{"formula": "Li3Cu2Al5S10", "sg": "I-42d", "xc": "ML-r2SCAN+rVV10", "electron effective mass [electron masses]": 0.46}
{"formula": "InAlTe₃", "sg": "Cc", "xc": "ML-r2SCAN meta-GGA", "mean lattice thermal conductivity with one isotope of each element at 300 K by the Boltzmann equation in r2SCAN [W/(m K)]": 2.42}
{"formula": "Y2PtSi", "sg": "P21/m", "case": "(100) surface", "xc": "ML-DFT (PBEsol)", "work function [eV]": 3.06}
{"formula": "amorphous Al58B19Hf16Nb7 oxide", "xc": "ML-r2SCAN meta-GGA", "remark": "a learned potential made the glass", "static dielectric constant": 10.0}